Estimates, from a fitted model

ML-estimated band gap [eV]:
Ga1.6Ag0.4S2.8 = 2.9
Sb3Se2NO11 = 3.7
Ca0.96La0.04SnO3 (Pnma, orthorhombic) = 4.6
YbEuCu0.95Ag0.05Se3 = 1.6
K2V3FeTe2O14 = 2.0
NiO0.97F0.03 = 3.9
YCu3S3 = 1.7
Cs1.92K0.08AgBr2Cl = 3.8